Estimates, from a fitted model

# ML-estimated lattice constant a [nm]; ML-estimated thermal conductivity [W m⁻¹ K⁻¹]; ML-estimated bulk modulus [GPa]; ML-estimated temperature of fusion [K]; ML-estimated highest optical phonon frequency [wavenumbers]
Nd0.75La0.25AlSi (I4_1/amd): 0.433, 2.8, 86, 1793, 413
NiPtBi2 (P6_3/mmc): 0.423, 30, 102, 1064, 196
Ge8.63Mg4.37Ni16 (Fm-3m): 0.85, 13, 141, 1348, 326
Cu1.92O0.96N0.096S0.024 (Pn-3m): 0.624, 3.1, 103, 1337, 731
Sr2GdAsO6 (Fm-3m): 0.75, 2.8, 143, 2078, 783
NaCeFeC6N6 (P-31c): 0.81, 2.7, 34.6, 776, 2133
K3AuO3 (P4_2/mnm): 0.77, 1.4, 34.4, 978, 629
KCoFeF6 (Fd-3m): 0.94, 2.2, 52, 1054, 595
C3H3N2O3RbSe (I41/a): 0.95, 1.4, 12.9, 500, 3063
Mn2AlN (P6_3/mmc): 0.330, 12, 139, 1669, 578
Ba1.8Fe4.2Ga2Co11O26 (P-3m1): 0.66, 4.3, 168, 1664, 720
Pt2NiCr (P4/mmm): 0.343, 30, 216, 1746, 237
HoCr2 (Fd-3m): 0.75, 5.4, 91, 1604, 282
AgPt1.72Mg3.28P (P4/mmm): 0.551, 35, 93, 1352, 344
(NH4)2SnBr6 (Fm-3m): 0.94, 1.0, 13.0, 487, 2270
MnVGa (P6_3/mmc): 0.421, 10, 129, 1453, 300
CuAsRh (P4/nmm): 0.488, 10, 146, 1247, 264
O5Rh (F-43m): 0.80, 4.8, 24.7, 485, 1072
Fe3Ge2Nb2 (R3m): 0.613, 9, 189, 1765, 315
Ge0.3Sn0.7Sb4Te7 (P-3m1): 0.428, 0.72, 34.1, 809, 166
Te3YBi2 (P-3m1): 0.449, 0.8, 38.5, 1143, 142
RbBC (P6_3/mmc): 0.329, 19, 87, 1512, 1127
Pt4AlC3 (P6_3/mmc): 0.364, 16, 214, 1383, 889
K2Cu2S3O9 (P6_3/m): 0.83, 2.0, 28.6, 718, 1102
LaPrBi (P-62m): 0.507, 3.7, 53, 1848, 132
NiSeCl (P213): 0.578, 3.5, 47.9, 969, 327
SiAg (Pm-3m): 0.376, 42, 94, 884, 296
GaScNiO4 (Fd-3m): 0.72, 5.7, 188, 2126, 711
Sr2Cu6Ge5 (I4/mmm): 0.463, 30, 80, 1219, 231
Ti0.66Si0.34N (Fm-3m): 0.427, 28, 266, 2430, 676
Sr3KSbO6 (R-3c): 0.85, 1.6, 86, 2037, 679
BiCdF6 (P4_2/m): 0.595, 1.4, 35.6, 779, 497